These calculated values have been blurred a little, so none is exact

Calculations on N-site P adjacent to the F interstitial in GaN with approximate HSE06 (remark: F_i can rearrange into a lower defect) yield a binding energy (positive if they attract) (between neutral defects) of 0.77 eV.

Calculations on Hf-site Ca adjacent to Hf-site Sr in monoclinic HfO$_2$ with approximate HSE06 yield a binding energy (positive if they attract) (Ca_Hf(-2) + Sr_Hf(-2) → Ca_Hf–Sr_Hf(-4)) of -1.08 eV.

With approximate HSE06, we obtain for As at a substitutional site adjacent to the O interstitial in Si a binding energy (positive if they attract) (Fermi level at the valence band's top) of 0.56 eV.

With approximate HSE06, we obtain for S-site N adjacent to S-site N in 2H-WS$_2$ (remark: N_S–N_S(-2) has its parts in two layers) a binding energy (positive if they attract) (Fermi level at the conduction band's bottom) of 0.1 eV.

With approximate HSE06, we obtain for Si-site C adjacent to the O interstitial in beta-Si$_3$N$_4$ (remark: C_Si–O_i(0) can rearrange into a lower defect; C_Si–O_i can rearrange into a lower defect) a binding energy (positive if they attract) (C_Si(0) + O_i(0) → C_Si–O_i(0)) of 1.8 eV.

With approximate HSE06, we obtain for Al on Hf's site next to La on Hf's site in HfZrO4 in Pc (an ordered alloy) a binding energy (positive if they attract) (Al_Hf(-1) + La_Hf(-1) → Al_Hf–La_Hf(-2)) of 0.04 eV.

Calculations on O-site F adjacent to O-site F in rhombohedral perovskite LaAlO$_3$ with approximate HSE06 yield a binding energy (positive if they attract) (Fermi level at the valence band's top) of -0.04 eV.

Calculations on a Ga antisite on the As site adjacent to the Li interstitial in GaAs with approximate HSE06 yield a binding energy (positive if they attract) (Ga_As(0) + Li_i(+1) → Ga_As–Li_i(+1)) of -0.03 eV.

With approximate HSE06, we obtain for Ga-site Sn adjacent to a Ga vacancy in β-Ga$_2$O$_3$ (remark: Sn_Ga–v_Ga can rearrange into a lower defect; v_Ga can rearrange into a lower defect) a binding energy (positive if they attract) (between neutral defects) of 3.4 eV.

Calculations on a Si antisite on the C site adjacent to the C self-interstitial in 4H-SiC in #186 with approximate HSE06 yield a binding energy (positive if they attract) (between neutral defects) of 0.88 eV.

Calculations on a beryllium–oxygen divacancy in wurtzite BeO in #186 with approximate HSE06 yield a binding energy (positive if they attract) (v_Be(-2) + v_O(+2) → v_Be–v_O(0)) of 3.88 eV.

With approximate HSE06, we obtain for Al-site Ti adjacent to Al-site Zn in AlN a binding energy (positive if they attract) (Ti_Al(+1) + Zn_Al(-1) → Ti_Al–Zn_Al(0)) of 0.57 eV.

Calculations on the H interstitial adjacent to the H interstitial in diamond (C) with approximate HSE06 yield a binding energy (positive if they attract) (Fermi level at mid-gap) of 2.61 eV.

With approximate HSE06, we obtain for La-site Si adjacent to La-site Zr in A-La$_2$O$_3$ (remark: the host may rearrange around Si_La–Zr_La(0); a level of Zr_La(0) may be missing) a binding energy (positive if they attract) (between neutral defects) of 1.2 eV.

Calculations on Mg on Ti's site next to a vacancy of O in anatase TiO2 in I41/amd with approximate HSE06 (remark: Mg_Ti–v_O(+2) is lower with its parts further apart; the host may rearrange around Mg_Ti–v_O(+2)) yield a binding energy (positive if they attract) (Mg_Ti(0) + v_O(+2) → Mg_Ti–v_O(+2)) of 0.02 eV.

Calculations on Y on Al's site next to a vacancy of Al in alpha-Al2O3 in R-3c with approximate HSE06 (remark: Y_Al–v_Al(+2) can rearrange into a lower defect; the host may rearrange around Y_Al–v_Al(+2); Y_Al–v_Al can rearrange into a lower defect; v_Al(+2) can rearrange into a lower defect; the host may rearrange around v_Al(+2); v_Al can rearrange into a lower defect) yield a binding energy (positive if they attract) (Y_Al(0) + v_Al(+2) → Y_Al–v_Al(+2)) of 0.6 eV.